# ML estimates for materials that may not exist (not calculations)

With ML-r²SCAN, we obtain for a neutral iron-site vacancy (V_{Fe}) in tetragonal Fe6Al13 (space group No. 87) (iron-rich environment) a Δμ_tot of 1.61 μ_B.

Calculations on a neutral barium-site vacancy (V_{Ba}) in tetragonal Ba2WS5 (space group No. 107) (barium-rich environment) with ML-r²SCAN+rVV10 yield a Δμ_tot of 0.00 μ_B.

Calculations on a neutral sulfur-site vacancy (V_{S}) in monoclinic Ba2SiS4 (space group No. 11) (sulfur-rich environment) with ML-r²SCAN+rVV10 yield a Δμ_tot of 0.00 μ_B.

With ML-r²SCAN, we obtain for a neutral Ge vacancy in LaCuGe2 (space group Cmcm) (Ge-rich) a Δμ_tot of 0.00 μ_B.

Calculations on a neutral oxygen-site vacancy (V_{O}) in monoclinic BeWO4 (space group No. 13) (oxygen-rich environment) with ML-r²SCAN yield a Δμ_tot of -0.01 μ_B.

Calculations on a neutral selenium-site vacancy (V_{Se}) in tetragonal Ag2HgSiSe4 (space group No. 121) (selenium-rich environment) with ML-r²SCAN yield a Δμ_tot of 0.00 μ_B.

Calculations on a neutral gallium-site vacancy (V_{Ga}) in rhombohedral Zr5Ga2C3 (space group No. 166) (gallium-rich environment) with ML-r²SCAN yield a Δμ_tot of 0.00 μ_B.

Calculations on a neutral gallium-site vacancy (V_{Ga}) in monoclinic Sc5Ga3 (space group No. 12) (gallium-rich environment) with ML-r²SCAN yield a Δμ_tot of 0.01 μ_B.

Calculations on a neutral oxygen-site vacancy (V_{O}) in orthorhombic ZrO2 (space group No. 29) (oxygen-rich environment) with ML-r²SCAN yield a Δμ_tot of 0.00 μ_B.

Calculations on a neutral antimony-site vacancy (V_{Sb}) in orthorhombic ThZrNbSb (space group No. 63) (antimony-rich environment) with ML-r²SCAN yield a Δμ_tot of 0.00 μ_B.

With ML-r²SCAN, we obtain for a neutral sulfur-site vacancy (V_{S}) in cubic Bi2Ir2S7 (space group No. 227) (sulfur-rich environment) a Δμ_tot of 0.00 μ_B.

Calculations on a neutral nickel-site vacancy (V_{Ni}) in rhombohedral NiHfO3 (space group No. 148) (nickel-rich environment) with ML-r²SCAN+U yield a Δμ_tot of 0.25 μ_B.

Calculations on a neutral indium-site vacancy (V_{In}) in orthorhombic Ba2In3Ni2Pd3 (space group No. 65) (indium-rich environment) with ML-r²SCAN yield a Δμ_tot of -0.01 μ_B.

With ML-r²SCAN, we obtain for a neutral nitrogen-site vacancy (V_{N}) in tetragonal Ni15NAl4 (space group No. 123) (nitrogen-rich environment) a Δμ_tot of 1.00 μ_B.

Calculations on a neutral niobium-site vacancy (V_{Nb}) in monoclinic LaNbO4 (space group No. 14) (niobium-rich environment) with ML-r²SCAN yield a Δμ_tot of 1.03 μ_B.

Calculations on a neutral oxygen-site vacancy (V_{O}) in triclinic Li2W2O7 (space group No. 2) (oxygen-rich environment) with ML-r²SCAN yield a Δμ_tot of 0.02 μ_B.

With ML-r²SCAN, we obtain for a neutral chromium-site vacancy (V_{Cr}) in hexagonal Sc2CrGa3 (space group No. 189) (chromium-rich environment) a Δμ_tot of -0.57 μ_B.

Calculations on a neutral palladium-site vacancy (V_{Pd}) in cubic TiPdSn (space group No. 216) (palladium-rich environment) with ML-r²SCAN yield a Δμ_tot of 0.00 μ_B.

Calculations on a neutral chlorine-site vacancy (V_{Cl}) in tetragonal CsSr2Cl5 (space group No. 140) (chlorine-rich environment) with ML-r²SCAN+rVV10 yield a Δμ_tot of 1.01 μ_B.

With ML-r²SCAN, we obtain for a neutral zinc-site vacancy (V_{Zn}) in orthorhombic Na2ZnSe2 (space group No. 72) (zinc-rich environment) a Δμ_tot of 0.01 μ_B.

Calculations on a neutral zirconium-site vacancy (V_{Zr}) in tetragonal ZrBe12 (space group No. 139) (zirconium-rich environment) with ML-r²SCAN yield a Δμ_tot of -0.01 μ_B.

With ML-r²SCAN+U, we obtain for a neutral tantalum-site vacancy (V_{Ta}) in orthorhombic Y2TaO5 (space group No. 62) (tantalum-rich environment) a Δμ_tot of -0.59 μ_B.

With ML-r²SCAN, we obtain for a neutral zirconium-site vacancy (V_{Zr}) in hexagonal Mg15Zr (space group No. 187) (zirconium-rich environment) a Δμ_tot of 0.01 μ_B.

Calculations on a neutral germanium-site vacancy (V_{Ge}) in orthorhombic YGe2 (space group No. 63) (germanium-rich environment) with ML-r²SCAN yield a Δμ_tot of 0.00 μ_B.